- monoclinic V2Ba3O3S4 in C2, No. 5: ML-r2SCAN shifted to the HSE06 gap direct absorption coefficient at 589 nm 3.2 per μm
- tetragonal Au-Ga compound AuGa2 in I4/mcm, No. 140: ML-r2SCAN imaginary part of the interband dielectric function at 0.75 eV 47.8
- rhombohedral scandium tantalum vanadium oxide (ScTaV2O6) in R3, No. 146: ML-r2SCAN+U estimated smallest direct gap 1.88 eV
- monoclinic Al3PSe2S in Cm, No. 8, (11-2) slab: ML-r2SCAN+rVV10 tensile surface stress τ averaged over in-plane directions 0.33 N/m